Estimates, from a fitted model

For each compound: ML-estimated formation enthalpy [eV atom⁻¹]; ML-estimated thermal conductivity κ [W m⁻¹ K⁻¹]; ML-estimated volume per atom [Å³ per atom]; ML-estimated melting point [kelvin]; ML-estimated bulk modulus [GPa]
ZnFe -0.04 41.2 12.98 1300 119
Mo2O7 -1.79 5.9 13.27 830 40.8
tetragonal ScSF (P4/nmm) -3.08 5.01 16.57 1800 90
Ba3Te4 -1.70 0.81 39.5 1500 29.6
Al21Pd8 -0.57 43.3 15.72 1300 124
CaCl2O6 -0.84 2.21 14.90 600 24.6
GaAg3TeS2 -0.36 0.257 23.0 980 43.7
Y0.74Al0.26N -1.75 4.00 13.72 2300 156
Rb2MnH9 -0.11 1.73 13.87 570 15.8
Sr9InSb3N4 -0.95 1.42 26.7 1500 49.5
Cs2ReBr6 -1.27 0.56 34.3 910 12.8
ErFeS3 -1.45 1.71 19.21 1500 76
AsCS 0.43 4.91 22.9 450 9.1
rhombohedral Fe2(SeO4)3(H2O)9 (R-3) -1.04 1.71 9.95 500 29.6
CaBr -1.89 16.6 29.4 1200 28.4
K2PbBr6 -1.28 0.478 33.9 700 13.7
Nb2BiBr3Cl10 -1.19 0.59 29.0 540 12.6
CdY2 -0.29 11.7 28.2 1300 53
As2Cl4O11 -0.29 3.05 16.86 340 14.7
KTlGa4SeS6 -0.95 0.88 24.4 1100 29.8
monoclinic Mg2As0.72P1.28O7 (C2/m) -2.64 3.97 11.04 1500 114
MgHf -0.01 28.8 22.3 1400 66
IrSb2.91P0.09 -0.43 12.1 24.5 1400 117
AgAl5Te8 -0.56 1.64 30.6 1200 33.8
NaGa4ReGe2S6 -0.77 1.53 21.3 1200 46.0
Na3InN2 -0.15 4.61 15.40 1000 55
Ca2C2O4 -2.29 5.4 13.57 1400 62
CsKAlSn2F9 -3.00 0.83 17.10 790 26.6
YbZn5 -0.30 32.8 17.68 1000 73
ZnB2F8 -2.96 2.62 11.78 460 19.8
Li2MnCrWO8 -2.22 2.08 10.52 1300 104
Mn1.2Cr1.8N1.95 -0.54 16.4 9.72 1800 189